Surrogate-model predictions

{"formula": "monoclinic HfO₂", "sg": "P2₁/c, no. 14", "case": "complex formed by Cd replacing Hf and the O self-interstitial", "xc": "ML-estimated HSE06 hybrid DFT", "remark": "shallow levels aren't counted", "(4−/2−) transition level above the valence band [eV]": 2.95}